# A fitted model's guesses for real and hypothetical materials (not first-principles results)

Task: estimate the ML-DFT (r2SCAN) result for MnAg2CaS4 (#23).
Answer: slope of ln(magnetic moment) vs. ln(volume) 0.33

Task: estimate the ML-DFT (r2SCAN) result for MnMo2S4 (C2/m).
Answer: slope of ln(magnetic moment) vs. ln(volume) 0.33